ML estimates for real and hypothetical materials

1. Ta2Se/silicon(110) Schottky contact, with segregated Y: ML-r2SCAN with HSE06 band edges (remark: this method failed a lab check) Schottky barrier to the conduction band 0.3 eV
2. gadolinium disilicide/AlGaSb2(110) Schottky contact: ML-r2SCAN with HSE06 band edges (remark: this method failed a lab check; 4f levels left out) Schottky barrier to the conduction band 0.5 eV
3. MgY on GaAs(001): ML-r2SCAN with HSE06 band edges (remark: this method failed a lab check) Schottky barrier to the conduction band 0.3 eV
4. molybdenum phosphide/zinc oxide (000-1) Schottky contact: ML-r2SCAN with HSE06 band edges (remark: this method failed a lab check) Schottky barrier to the conduction band -0.2 eV
5. TaV2 on AlN(0001): ML-r2SCAN with HSE06 band edges (remark: this method failed a lab check) Schottky barrier to the conduction band 2.9 eV
6. PdCu/c-BN(001) Schottky contact: ML-r2SCAN with HSE06 band edges (remark: this method failed a lab check) Schottky barrier to the conduction band 3.6 eV
7. Lu on Si(111), with segregated Ag: ML-r2SCAN with HSE06 band edges (remark: this method failed a lab check) Schottky barrier to the conduction band 0.2 eV
8. nickel monosilicide/diamond(001) Schottky contact: ML-r2SCAN with HSE06 band edges (remark: this method failed a lab check) Schottky barrier to the conduction band 4.6 eV
9. V3Sn/gallium nitride (000-1) Schottky contact: ML-r2SCAN with HSE06 band edges (remark: this method failed a lab check) Schottky barrier to the conduction band 0.8 eV
10. Ni2In3/InAlP2(110) Schottky contact: ML-r2SCAN with HSE06 band edges (remark: this method failed a lab check) Schottky barrier to the conduction band 1.2 eV
11. Pt3Pb/AlGaAs2(001) Schottky contact: ML-r2SCAN with HSE06 band edges (remark: this method failed a lab check) Schottky barrier to the conduction band 1.0 eV
12. CuAl on SiGe(001): ML-r2SCAN with HSE06 band edges (remark: this method failed a lab check) Schottky barrier to the conduction band 0.7 eV
13. Cu2Sb on Si(001), with segregated Cl: ML-r2SCAN with HSE06 band edges (remark: this method failed a lab check) Schottky barrier to the conduction band 0.5 eV
14. Hf5Si3/aluminum nitride (10-10) Schottky contact: ML-r2SCAN with HSE06 band edges (remark: this method failed a lab check) Schottky barrier to the conduction band 2.4 eV
15. tungsten/diamond(110) Schottky contact: ML-r2SCAN with HSE06 band edges (remark: this method failed a lab check) Schottky barrier to the conduction band 4.3 eV
16. WIr3 on Ga2AsSb(110): ML-r2SCAN with HSE06 band edges (remark: this method failed a lab check) Schottky barrier to the conduction band 0.0 eV
17. strontium monogermanide/4H-SiC(0001) Schottky contact: ML-r2SCAN with HSE06 band edges (remark: this method failed a lab check) Schottky barrier to the conduction band 0.7 eV
18. NiZn/zinc telluride (001) Schottky contact: ML-r2SCAN with HSE06 band edges (remark: this method failed a lab check) Schottky barrier to the conduction band 1.2 eV
19. Er2Pt/zinc selenide (110) Schottky contact: ML-r2SCAN with HSE06 band edges (remark: this method failed a lab check; 4f levels left out) Schottky barrier to the conduction band 0.4 eV
20. WNi4/diamond(001) Schottky contact: ML-r2SCAN with HSE06 band edges (remark: this method failed a lab check) Schottky barrier to the conduction band 4.4 eV
21. MoAl5/gallium phosphide (001) Schottky contact: ML-r2SCAN with HSE06 band edges (remark: this method failed a lab check) Schottky barrier to the conduction band 1.1 eV
22. chromium monosilicide/silicon(111) Schottky contact, with segregated Be: ML-r2SCAN with HSE06 band edges (remark: this method failed a lab check) Schottky barrier to the conduction band 0.5 eV
23. vanadium diboride/indium phosphide (001) Schottky contact: ML-r2SCAN with HSE06 band edges (remark: this method failed a lab check) Schottky barrier to the conduction band 0.3 eV
24. Sc5Si3 on Si(110), with segregated Y: ML-r2SCAN with HSE06 band edges (remark: this method failed a lab check) Schottky barrier to the conduction band 0.2 eV